Calculated results with some random noise added

Calculations on S_i migration in wurtzite zinc monoxide (neutral charge state) with approximate HSE06 yield a migration barrier in all three dimensions of 1.13 eV.